Surrogate-model predictions

tetragonal TiAl3(101)/rhombohedral CaGa2As2(10-14) by ML-r²SCAN+rVV10 (remark: this method failed a lab check: work of separation) -> interface separation energy 1.77 J m⁻²
Pm-3m HoRh(100) on P-3m1 La2O3(0001) by ML-r²SCAN+rVV10 (remark: this method failed a lab check: work of separation) -> interface separation energy 1.59 J m⁻²
orthorhombic CaTi2O4(001)/CrB-type TaB(010) by ML-r²SCAN+rVV10 -> interface separation energy 3.19 J m⁻²
trigonal Sb2Te(0001)/trigonal Se(10-10) by ML-r²SCAN+rVV10 (remark: this method failed a lab check: work of separation) -> interface separation energy 0.27 J m⁻²
face-centered cubic Pt(111)/hexagonal Nb5N6(0001) by ML-r²SCAN+rVV10 -> interface separation energy 3.27 J m⁻²
hexagonal Cd(0001)/tetragonal CuAlSe2(110) by ML-r²SCAN+rVV10 (remark: this method failed a lab check: work of separation) -> interface separation energy 0.46 J m⁻²
cubic ScSb(100)/rhombohedral CuInO2(01-12) by ML-r²SCAN+rVV10 (remark: this method failed a lab check: work of separation) -> interface separation energy 1.04 J m⁻²
orthorhombic YGe3(001)/orthorhombic IrGe(001) by ML-r²SCAN+rVV10 -> interface separation energy 2.19 J m⁻²
rhombohedral Ti2O3(11-20)/hexagonal Ti(0001) by ML-r²SCAN+rVV10 -> interface separation energy 3.5 J m⁻²
trigonal Ni2In3(10-10)/B2 PrCd(100) by ML-r²SCAN+rVV10 -> interface separation energy 2.62 J m⁻²
I-4 ZnIn2Se4(100) on Pm-3m ScF3(100) by ML-r²SCAN+rVV10 -> interface separation energy 0.78 J m⁻²
hexagonal WC(10-10)/B1 LiF(100) by ML-r²SCAN+rVV10 (remark: this method failed a lab check: work of separation) -> interface separation energy 0.26 J m⁻²
P41212 Ti5Si4(001) on Pm-3m SrMg(100) by ML-r²SCAN+rVV10 -> interface separation energy 2.24 J m⁻²
cubic LaPd3(100)/L-Mg2NF(001) by ML-r²SCAN+rVV10 (remark: this method failed a lab check: work of separation) -> interface separation energy 1.93 J m⁻²
Fm-3m Co(111) on P-6m2 InSe(0001) by ML-r²SCAN+rVV10 (remark: this method failed a lab check: work of separation) -> interface separation energy 1.01 J m⁻²
hexagonal Ta5N6(0001)/bcc Cs(100) by ML-r²SCAN+rVV10 -> interface separation energy 0.81 J m⁻²
hexagonal Y5Ge3(0001)/α-GaGeTe(0001) by ML-r²SCAN+rVV10 (remark: this method failed a lab check: work of separation) -> interface separation energy 0.99 J m⁻²
hexagonal Zr(10-10)/orthorhombic PbO(100) by ML-r²SCAN+rVV10 (remark: this method failed a lab check: work of separation) -> interface separation energy 1.53 J m⁻²
I-42m Cu2CdGeSe4(001) on I4/mmm XeF2(101) by ML-r²SCAN+rVV10 -> interface separation energy 0.2 J m⁻²
cubic Li2Se(110)/cubic SrF2(110) by ML-r²SCAN+rVV10 -> interface separation energy 0.89 J m⁻²
Os(0001) on HfSi2(111) (C49 structure) by ML-r²SCAN+rVV10 (remark: this method has passed no lab check, and failed one on pairs that react) -> work of interfacial separation per unit area 4.47 J m⁻²
rock-salt NbN(100)/tetragonal Ba3TiS5(001) by ML-r²SCAN+rVV10 (remark: this method failed a lab check: work of separation) -> interface separation energy 0.9 J m⁻²
cubic LaPt2(111)/B2 TbZn(111) by ML-r²SCAN+rVV10 -> interface separation energy 3.09 J m⁻²
rhombohedral RbPrSe2(10-11)/rhombohedral TlBiTe2(0001) by ML-r²SCAN+rVV10 -> interface separation energy 0.36 J m⁻²